Crystal & Space group & Case & Functional & Wave-like tunneling share of κ$_{L}$ in percent \\
\hline
SrCaAg2F6 & P21/c & at 300 K & ML-DFT (r2SCAN) & 43.3 \\
Ag₄CeTe₄ & I4̄2m, tetragonal & calculated at 300 K & ML-r2SCAN+rVV10 & 17.7 \\
PbFe$_{3}$Ba$_{2}$F$_{12}$ & P1 & for T = 300 K & ML-r2SCAN+U & 49.8 \\
RbNaCd2SeS2 & Pm & at 300 K & ML-r2SCAN+rVV10 & 18.5 \\
RhPt$_{3}$S$_{2}$I$_{6}$Br$_{2}$Cl$_{6}$ & P$\bar{1}$ & for T = 300 K & ML-r2SCAN+rVV10 & 10.9 \\
Be$_{2}$La$_{2}$SbPO$_{2}$ & P4mm & for T = 300 K & ML-DFT (r2SCAN) & 1.5 \\
MnAlZrO5 & Cc & at 300 K & ML-r2SCAN+U & 9.7 \\
CrScSO$_{6}$ & P4$_{2}$nm & for T = 300 K & ML-r2SCAN+U & 3.8 \\
Zr$_{7}$Ca$_{2}$S$_{16}$ & R$\bar{3}$ & for T = 300 K & ML-DFT (r2SCAN) & 14.4 \\
HfSn5O8 & Cmm2 & at 300 K & ML-DFT (r2SCAN) & 5.9 \\
Sr$_{10}$Ge$_{3}$O$_{16}$ & R$\bar{3}$m & for T = 300 K & ML-r2SCAN+U & 33.3 \\
chromium trioxide (CrO$_{3}$) & P2$_{1}$2$_{1}$2$_{1}$ & for T = 300 K & ML-DFT (r2SCAN) & 17.6 \\
MnYCsS$_{3}$ & Cmcm & for T = 300 K & ML-r2SCAN+rVV10 & 4.2 \\
Ba16O15Se & P1 & at 300 K & ML-DFT (r2SCAN) & 35.4 \\
Sn$_{3}$Zn$_{2}$O$_{8}$ & P4$_{3}$32 & for T = 300 K & ML-DFT (r2SCAN) & 3.1 \\
Ra2BrCl3 & Cccm & at 300 K & ML-r2SCAN+rVV10 & 11.7 \\